# Neural-network predictions (not calculations)

the TiC/AlGaSb2(110) interface was studied in ML-r2SCAN with HSE06 band edges (remark: this method failed a lab check), where its n-type SBH equals 0.3 eV.
TaMoN on 6H-SiC(0001) was studied in ML-r2SCAN with HSE06 band edges (remark: this method failed a lab check), where its n-type SBH equals 0.9 eV.
V3Ge on GaAs(001) was studied in ML-r2SCAN with HSE06 band edges (remark: this method failed a lab check), where its n-type SBH equals 0.7 eV.
Within ML-r2SCAN with HSE06 band edges, the Ti3Au/BeTe(001) interface (remark: this method failed a lab check) is found to have an n-type SBH of 1.7 eV.